Values estimated by a neural network for real and hypothetical materials (not simulated directly):

We ran ML-r2SCAN+U on AgMn2N4 (space group I41/amd) and found that its formation energy is 0.04 eV per atom.
We ran ML-r2SCAN+rVV10 on monoclinic Cs8LiPa4Tl3S16 (space group P2/m) and found that its formation energy is -1.58 eV per atom.
When trigonal Hf7ScCo4Ru4 (space group P3) is calculated with ML-r²SCAN, the formation energy is -0.55 eV per atom.
When Cs2GeCl5 (space group I4mm) is calculated with ML-r2SCAN+U+rVV10, the formation energy is -1.69 eV per atom.
When monoclinic LaSnP3 (space group P2_1/c) is calculated with ML-r²SCAN, the formation energy is -0.72 eV per atom.
When BiCrRuO6 (space group P1) is calculated with ML-r2SCAN+rVV10, the formation energy is -1.54 eV per atom.
When monoclinic Sc15MnCo9B3C14 (space group P2/m) is calculated with ML-vdW-DF-cx, the formation energy is -0.53 eV per atom.
When Ca7Sb3O2 (space group I4/mmm) is calculated with ML-r2SCAN+rVV10, the formation energy is -1.86 eV per atom.
When rhombohedral Sc7InO12 (space group R-3) is calculated with ML-HSE, the formation energy is -3.46 eV per atom.
When triclinic C6H17Br3GeO2P2 (space group P-1) is calculated with ML-r2SCAN+rVV10, the formation energy is -0.41 eV per atom.
We ran ML-r²SCAN on SrPd2Al (space group R-3m) and found that its formation energy is -0.76 eV per atom.
When orthorhombic Zn2Ti2O5 (space group Cmc2_1) is calculated with ML-r2SCAN+U, the formation energy is -2.52 eV per atom.
We ran ML-r²SCAN on monoclinic Pt3SnO8 (space group P2_1/c) and found that its formation energy is -0.90 eV per atom.
When hexagonal Nb2In2C (space group P6_3/mmc) is calculated with ML-r²SCAN, the formation energy is -0.39 eV per atom.
When monoclinic Ca5Si4 (space group C2/m) is calculated with ML-r²SCAN, the formation energy is -0.54 eV per atom.
We ran ML-r2SCAN+U on orthorhombic Lu2Mn2O5 (space group Pnnm) and found that its formation energy is -2.99 eV per atom.